formula & symmetry & theory & predicted minimum direct band gap [eV] \\
\hline
Os2BiF6 & C2/m & ML-DFT-HSE06 & 1.31 \\